At the ML-r²SCAN+rVV10 level, non-crystalline Te$_{0.57}$S$_{0.28}$P$_{0.11}$Ge$_{0.04}$ (remark: a learned potential made the glass) shows a mass density of 4.56 g/cm³. At the ML-r²SCAN level, the (110) surface of Rh2O3 (I4/m) shows a valence band maximum below the vacuum level of 5.30 eV. At the ML-r²SCAN+rVV10 with HSE06 band edges level, the ZrTe$_2$/1L-MoSe$_2$ contact (remark: this method failed a lab check) shows an n-type barrier height of 1.16 eV. According to ML-r²SCAN, a $\mathrm{Vac_{Mn}}^{0}$ center in MnZr$_5$Ge$_3$ (P6$_3$/mcm) (Mn-rich) has an E$_{form}$ of 0.62 eV.